Surrogate-model predictions for materials that may not exist (not first-principles results)

La3N2 [Fddd, No. 70] was studied in ML-r²SCAN, where its r2SCAN plasma frequency equals 2.46 eV.
Sc3CuSn3 [C2/m] was studied in ML-r²SCAN, where its ωp equals 2.19 eV.
Within ML-r2SCAN+rVV10, from the Fermi surface, GePd4Sb2Sn [P1, No. 1] is found to have a ⟨ħω_p⟩ of 4.57 eV.
GaSn2Te4 [Cm, No. 8] was studied in ML-r2SCAN+rVV10, where its ωp equals 2.25 eV.
Within ML-r²SCAN, Cu3Mo3Rh11Sc6Ti [P4/mmm, No. 123] is found to have an ωp of 3.44 eV.
Within ML-r²SCAN, Ti2B3 [Cmcm] is found to have an ωp of 4.08 eV.
Within ML-r²SCAN, Sc4Pd3Sn [Im-3m] is found to have an ωp of 4.52 eV.
Ti8SN7 [Fm-3m] was studied in ML-r²SCAN, where its ωp equals 4.45 eV.
Re3Au2Ga4 [C2/m] was studied in ML-r²SCAN, where its ωp equals 3.52 eV.
As4N2Pd2Ti3 [Pm, No. 6] was studied in ML-r²SCAN, where its ωp equals 3.11 eV.
Within ML-r²SCAN, PdRhSb [P4/nmm, No. 129] is found to have an ωp of 3.20 eV.
Within ML-r²SCAN, Am2BrCs14O2Te2 [P-3m1, No. 164] is found to have an ωp of 0.96 eV.
Within ML-r2SCAN+rVV10, Ni11Ir3Pd14Ru [Cmm2] is found to have an ωp of 3.77 eV.
Ga8IrPd4Pt3 [Cmmm] was studied in ML-r²SCAN, where its ωp equals 5.85 eV.
Within ML-r²SCAN, AuBaGa2Mg [Imm2, No. 44] is found to have an ωp of 4.45 eV.
Within ML-r2SCAN+rVV10, YNiAs [P63/mmc] is found to have an ωp of 3.13 eV.
Within ML-r²SCAN, As2CaLaNi2 [P63/mmc, No. 194] is found to have an ωp of 3.44 eV.
Within ML-r²SCAN, AgAl4Pd3Y2 [P-4m2, No. 115] is found to have an ωp of 5.08 eV.
CuFe4S8 [F-43m, No. 216] was studied in ML-r²SCAN, where its ωp equals 2.02 eV.
Within ML-r²SCAN, RuScTa2 [Immm, No. 71] is found to have an ωp of 4.79 eV.
Within ML-r²SCAN, In5Nb [Cmmm, No. 65] is found to have an ωp of 4.25 eV.
Bi5SbY4 [R3m, No. 160] was studied in ML-r2SCAN+rVV10, where its ωp equals 3.66 eV.
AgCu4Zr [F-43m, No. 216] was studied in ML-r²SCAN, where its ωp equals 3.92 eV.
Within ML-r²SCAN, Pt8Re2Rh [C2/m, No. 12] is found to have an ωp of 3.48 eV.